Properties predicted by machine learning for real and hypothetical materials (not first-principles results).

Q: What does ML-r²SCAN give for FrSn(NO<sub>2</sub>)<sub>3</sub> (space group R3, rhombohedral)?
A: The mass-specific isochoric heat capacity at 298 K is 0.411 J/(g K).

Q: What does ML-r²SCAN give for barium aluminum silicide (BaAl<sub>2</sub>Si<sub>2</sub>) (space group P4/nmm, tetragonal)?
A: The unscreened plasma energy of the conduction electrons is 4.64 eV.

Q: What does ML-r²SCAN+rVV10 give for Sr<sub>3</sub>SnSeS<sub>3</sub> (space group R3m, rhombohedral)?
A: The minimum lattice thermal conductivity is 0.579 W/mK.

Q: What does ML-r²SCAN+U give for MnCr<sub>3</sub>(SO<sub>4</sub>)<sub>6</sub> (space group P1, triclinic)?
A: The magnon band width is 22.6 meV.

Q: What does ML-r²SCAN give for Ca4Ta2O9 (space group P63/m)?
A: The vibrational part of the static dielectric constant is 9.7.

Task: estimate the ML-GGA-PBEsol result for Y2Co2Al (space group C2/c).
Answer: tensile modulus 94 GPa

Q: What does ML-r²SCAN + spin-orbit coupling give for AuIBrF (space group P4<sub>2</sub>/ncm, tetragonal)?
A: The valence-band spin splitting is 0.00 meV.

Q: What does ML-r²SCAN+rVV10 shifted to the HSE06 gap give for barium manganese arsenide (Ba<sub>2</sub>MnAs<sub>2</sub>) (space group Ibam, orthorhombic)?
A: The long-wavelength limit of the optical refractive index n<sub>∞</sub> is 2.98.